At the ML-r2SCAN+rVV10 with HSE06 band edges level, a Cu3TaSe4(110) (P-43m)/HgCdTe2(001) (P-4m2) [zincblende (100)] heterostructure shows a valence offset (film less substrate) of -0.2 eV.
At the ML-r2SCAN+rVV10 with HSE06 band edges level, a Ca2Si(100) (Pnma)/Te(10-10) (P3121) heterostructure shows a valence offset (film less substrate) of -0.1 eV.
At the ML-r2SCAN+rVV10 with HSE06 band edges level, a CdTe(100) (F-43m)/LaAlO3(110) (Pm-3m) heterostructure, fit 2 shows a valence offset (film less substrate) of 2.5 eV.
At the ML-r2SCAN+rVV10 with HSE06 band edges level, R-3m KHoS2(0001) on I4/mcm CsN3(100) (remark: 4f levels left out) shows a valence offset (film less substrate) of 1.8 eV.
At the ML-r2SCAN+rVV10 with HSE06 band edges level, a NdAlO3(01-12) (R-3c)/Si(110) (Fd-3m) heterostructure (remark: 4f levels left out) shows a valence offset (film less substrate) of -3.0 eV.
At the ML-r2SCAN+rVV10 with HSE06 band edges level, a MgO(100) (Fm-3m)/KBr(100) (Fm-3m) heterostructure shows a valence offset (film less substrate) of 0.6 eV.
According to ML-r2SCAN+rVV10 with HSE06 band edges, a Mg3P2(110) (Ia-3)/CaTa4O11(10-12) (P6322) heterostructure has a valence offset (film less substrate) of 2.8 eV.
At the ML-r2SCAN+rVV10 with HSE06 band edges level, a SrF2(111) (Fm-3m)/CaGeN2(100) (I-42d) heterostructure shows a valence offset (film less substrate) of -4.4 eV.
According to ML-r2SCAN+rVV10 with HSE06 band edges, Pnma ThS2(011) on P63/mmc MoSe2(0001), fit 2 has a valence offset (film less substrate) of -0.7 eV.
According to ML-r2SCAN+rVV10 with HSE06 band edges, a SrZnF4(101) (I41/a)/Na3OCl(100) (Pm-3m) heterostructure has a valence offset (film less substrate) of -3.5 eV.
At the ML-r2SCAN+rVV10 with HSE06 band edges level, a TeO2(101) (P41212)/CdCN2(01-12) (R-3m) heterostructure shows a valence offset (film less substrate) of -1.4 eV.
At the ML-r2SCAN+rVV10 with HSE06 band edges level, a GdTaO4(11-1) (P2/c)/InP(110) (F-43m) heterostructure (remark: 4f levels left out) shows a valence offset (film less substrate) of -2.9 eV.
At the ML-r2SCAN+rVV10 with HSE06 band edges level, Cmcm SnSe(010) on I-42m Zr3GeO8(101) shows a valence offset (film less substrate) of 3.5 eV.
According to ML-r2SCAN+rVV10 with HSE06 band edges, a CaF2(111) (Fm-3m)/NaInSe2(10-14) (R-3m) heterostructure has a valence offset (film less substrate) of -4.4 eV.
According to ML-r2SCAN+rVV10 with HSE06 band edges, a GdGaO3(100) (Pnma)/Cs2S3(010) (Cmc21) heterostructure (remark: 4f levels left out) has a valence offset (film less substrate) of -2.5 eV.
According to ML-r2SCAN+rVV10 with HSE06 band edges, a Ca4Sb2O(001) (I4/mmm)/InSe(0001) (R3m) heterostructure has a valence offset (film less substrate) of 1.4 eV.